Sr2Mn4ZnSi3 in P-4m2 by ML-r2SCAN → average imaginary part of the interband relative permittivity (800–2500 nm) 18.9
Nd1 S4 Ti1 in P2/m, monoclinic by ML-r²SCAN+rVV10 → average imaginary part of the interband relative permittivity (800–2500 nm) 4.6
Ag1 Al2 Ba12 I6 Pt3 Sr3 in P312, trigonal by ML-r2SCAN → average imaginary part of the interband relative permittivity (800–2500 nm) 14.1
La3Pt8Sn3 in C2/m by ML-r2SCAN → average imaginary part of the interband relative permittivity (800–2500 nm) 40.1